Calculated results with some random noise added

{"compound": "HfZrO4", "space_group": "Pc", "system": "C replacing an O atom next to a H interstitial, an ordered alloy", "method": "approximate HSE06", "distance of the +3/+1 level below the conduction band [eV]": 2.93}
{"compound": "wurtzite GaN", "space_group": "P63mc", "system": "As_N-V_N complex", "method": "approximate HSE06", "binding energy (Fermi level at mid-gap) [eV]": 0.76}
{"compound": "C-type Y2O3", "system": "single Y vacancy as a nearest neighbour of one Zr atom in place of a host Y atom", "method": "approximate HSE06", "remark": "at or just beyond a band edge in HSE06", "ε(-2/-3) above the valence band maximum [eV]": 5.7}
{"compound": "rutile SnO2", "space_group": "P42/mnm", "system": "complex of a H atom at an interstitial site and a H interstitial", "method": "approximate HSE06", "binding energy (positive if they attract) (H_i(+1) + H_i(+1) → H_i–H_i(+2)) [eV]": -0.15}
{"compound": "MgO", "space_group": "Fm-3m", "system": "Li at a Mg site beside B substituting for Mg", "method": "approximate HSE06", "energy of the 0/-1 transition below the conduction band bottom [eV]": 0.29}
{"compound": "α-Al2O3", "system": "Cl atom occupying an O site paired with a F_O substitution", "method": "approximate HSE06", "remark": "a lower state of Cl_O–F_O(+3) may be missing", "+3/+2 thermodynamic level (from VBM) [eV]": 0.61}
{"compound": "Sc2O3", "space_group": "Ia-3", "system": "chlorine migration by the interstitial mechanism, bixbyite, charge +1", "method": "approximate r2SCAN", "rate-limiting migration barrier (in all three dimensions) [eV]": 1.52}
{"compound": "diamond cubic Si", "space_group": "Fd-3m", "system": "Ni atom at an interstitial site beside S on the Si site", "method": "approximate HSE06", "Fermi-level-dependent binding energy at mid-gap [eV]": 0.04}
{"compound": "tetragonal SrTiO3", "system": "interstitial Ar atom with charge 0", "method": "approximate r2SCAN", "migration barrier (within the (1 -1 0) plane) [eV]": 1.12}
{"compound": "Ta", "space_group": "Im-3m", "system": "interstitial B atom, bcc", "method": "approximate r2SCAN", "rate-limiting migration barrier (in all three dimensions) [eV]": 0.74}
{"compound": "bixbyite In2O3", "system": "substitutional F on the O site and Zn substituting for In on neighbouring sites", "method": "approximate HSE06", "complex binding energy for total charge +1 [eV]": 0.73}
{"compound": "monoclinic ZrO2", "system": "Ca on Zr's site next to N on O's site", "method": "approximate HSE06", "fixed-charge binding energy (q = +2) [eV]": 2.16}
{"compound": "4H-SiC", "system": "Sc on Si's site next to Si on C's site", "method": "approximate HSE06", "thermodynamic 0/-1 level above the valence band [eV]": 1.75}
{"compound": "zinc-blende GaAs", "system": "Ga in place of one As atom beside a Cu atom occupying a Ga site", "method": "approximate HSE06", "remark": "Cu_Ga–Ga_As can rearrange into a lower defect", "thermodynamic -1/-2 level above the valence band [eV]": 0.45}
{"compound": "c-BN", "system": "Be_B-H_i complex", "method": "approximate HSE06", "binding energy of the complex formed via Be_B(-1) + H_i(+1) → Be_B–H_i(0) [eV]": 1.86}
{"compound": "β-Ga2O3", "system": "nearest-neighbor pair of a S_O substitution and an In_Ga substitution", "method": "approximate HSE06", "energy of the +2/0 transition above the valence band top [eV]": 1}